These calculated values have been blurred a little, so none is exact

compound  space group  system  method  remark  result
cubic diamond (C)  -  substitutional Si on the C site as a nearest neighbour of the Ge_C substitutional defect  approximate HSE06  -  transition level for +1/0 relative to the VBM 0.63 eV
monoclinic HfO2  -  nearest-neighbour pair of one Lu atom in place of a host Hf atom and Nb occupying one Hf site  approximate HSE06  -  thermodynamic charge transition level (0/-1) from the valence band 3.89 eV
β-Si3N4  -  C at a site normally held by Si next to B substituting for Si  approximate HSE06  -  energy of the +1/0 transition above the valence band top 0.29 eV
c-Si  -  In_Si-Si_i pair  approximate HSE06  -  thermodynamic +1/0 level above the valence band 0.5 eV
2H-MoS2  -  nearest-neighbour configuration of a vacancy on the S sublattice and the V_S defect  approximate HSE06  v_S–v_S(-3) has its parts in two layers  E(-1/-3) − E_VBM 1.92 eV
hexagonal GeO2  -  one H atom in an interstitial position and P on the Ge sublattice on neighbouring sites  approximate HSE06  the host may rearrange around P_Ge–H_i(0)  thermodynamic +2/0 level above the valence band 3.94 eV
4H-SiC  -  V_Si-H_i pair  approximate HSE06  v_Si–H_i can rearrange into a lower defect  0/-1 level relative to the VBM 1.31 eV
tetragonal rutile SnO2  -  In_Sn substitutional defect adjacent to Zn on the Sn sublattice  approximate HSE06  -  -2/-3 charge-state transition energy above the VBM 1.96 eV
cubic GaSb  -  Zn on Ga's site next to a vacancy of Ga  approximate HSE06  the host may rearrange around Zn_Ga–v_Ga(0)  transition level above valence band (0/-2) 0.67 eV
monoclinic ZrO2  P21/c  Si_Zr-Ta_Zr complex  approximate HSE06  some electrons of Si_Zr–Ta_Zr(-2) may be the host's own  -1/-2 thermodynamic level (from VBM) 5.34 eV
α-Al2O3  -  1NN complex of the Mg-on-Al substitution with the Ca-on-Al substitution  approximate HSE06  the host may rearrange around Ca_Al–Mg_Al(+2); the host may rearrange around Ca_Al–Mg_Al(+1)  transition level above valence band (+2/+1) -0.33 eV
bulk 2H-WS2  -  nearest-neighbor pair of a missing tungsten atom and a vacant tungsten site  approximate HSE06  the host may rearrange around v_W–v_W(-1)  ε(0/-1) referenced to the valence band edge 0.13 eV
Hf0.5Zr0.5O2 in hafnia's polar orthorhombic form, with Hf and Zr in alternate (001) planes  -  C-on-O substitution adjacent to substitutional F on the O site  approximate HSE06  the host may rearrange around C_O–F_O(+5)  transition level above valence band (+5/+3) 2.21 eV
hexagonal La2O3  P-3m1  Ge_La-V_O pair  approximate HSE06  -  transition level above valence band (+3/+1) 2.72 eV
MgO  Fm-3m  Li on Mg's site next to N on O's site  approximate HSE06  -  ε(-1/-2) above the valence band maximum 2.95 eV
diamond-cubic Ge  Fd-3m  nearest-neighbour configuration of the O_i defect and Ga substituting for Ge  approximate HSE06  at or just beyond a band edge in HSE06  position of the +1/-1 level above the VBM -0.16 eV
wurtzite GaN  -  germanium atom occupying a gallium site paired with a gallium vacancy  approximate HSE06  -  transition level above valence band (-1/-2) 1.53 eV
bixbyite Sc2O3  -  Si_Sc substitutional defect immediately neighbouring substitutional Si on the Sc site  approximate HSE06  -  ε(+3/+2) referenced to the valence band edge 0.59 eV
zinc-blende InP  -  complex of a vacancy left by a missing P atom and S on the P sublattice at nearest-neighbour separation  approximate HSE06  the host may rearrange around S_P–v_P(0)  +2/0 thermodynamic level (from VBM) 0.49 eV
2H-WSe2  -  nearest-neighbor pair of a vacancy on the selenium site and a V_Se vacancy  approximate HSE06  -  0/-1 level, VBM-referenced 1.24 eV
bixbyite In2O3  -  C_O-V_O pair  approximate HSE06  C_O–v_O(+6) may not be converged; the host may rearrange around C_O–v_O(+4)  energy of the +6/+4 transition above the valence band top 1.1 eV
α-quartz SiO2  -  nearest-neighbor pair of a Cu_i interstitial and sulfur in place of one oxygen atom  approximate HSE06  the host may rearrange around S_O–Cu_i(-1)  ε(+1/-1) referenced to the valence band edge 5.88 eV
beta-Ga2O3  C2/m  Zn on Ga's site  approximate HSE06  -  location of ε(0/-1) above the valence band edge 0.83 eV
anatase TiO2  I41/amd  N substituting for O with substitutional N on the O site as its nearest neighbour  approximate HSE06  N_O–N_O(+6) may not be converged; a level of N_O–N_O may be missing  +6/+4 level, VBM-referenced 1.71 eV